Surrogate-model predictions

## I4/m Zr5Te4(110) on Pmmn Ag3Sn(001)
ML-estimated r²SCAN+rVV10 results
work of separation: 1.08 J m⁻²

## tetragonal TiSb₂(110) with a cubic ThTe(110) overlayer
ML-estimated r²SCAN+rVV10 results
work of separation: 1.54 J m⁻²

## tetragonal MgH₂(101) with a cubic TiW(111) [bcc (111)] overlayer
ML-estimated r²SCAN+rVV10 results
remark: this method failed a lab check: work of separation
work of separation: 2.21 J m⁻²

## Fm-3m MgO(100) on Pm-3m KZnF3(110)
ML-estimated r²SCAN+rVV10 results
work of separation: 0.65 J m⁻²

## monoclinic Te₂O₅(100) with a tetragonal MgF₂(101) overlayer
ML-estimated r²SCAN+rVV10 results
work of separation: 1.08 J m⁻²

## Pm-3m TiTc(111) on P-3m1 ZrSe2(0001)
ML-estimated r²SCAN+rVV10 results
remark: this method failed a lab check: work of separation
work of separation: 1.77 J m⁻²

## Ru(0001) on Sr-ended SrZrO3(101) (orthorhombic perovskite structure)
ML-estimated r²SCAN+rVV10 results
remark: this method failed a lab check: a work of adhesion's change between two substrates
work of separation: 1.03 J m⁻²

## hexagonal PtSb(101̄0) with a cubic HfMo₂(100) overlayer
ML-estimated r²SCAN+rVV10 results
work of separation: 3.42 J m⁻²

## Pnma Ru2Si(010) on Fd-3m C(100)
ML-estimated r²SCAN+rVV10 results
remark: this method failed a lab check: work of separation
work of separation: 4.4 J m⁻²

## hexagonal CdS(101̄0) with an orthorhombic Nb₃B₄(001) overlayer
ML-estimated r²SCAN+rVV10 results
remark: this method failed a lab check: work of separation
work of separation: 1.82 J m⁻²

## cubic HoRh(111) with a hexagonal Y₅Si₃(0001) overlayer
ML-estimated r²SCAN+rVV10 results
work of separation: 3.35 J m⁻²

## cubic SrS(100) with a cubic Li(111) overlayer
ML-estimated r²SCAN+rVV10 results
remark: this method failed a lab check: work of separation
work of separation: 0.65 J m⁻²